Surrogate-model predictions

When Lu on Hf's site next to interstitial Mn in HfO2 in Pca21 is calculated with surrogate HSE06, the binding energy Eb (positive if bound) for Lu_{Hf}′ + Mn_{i}′ -> (Lu_{Hf}-Mn_{i})′′ is 0.04 eV.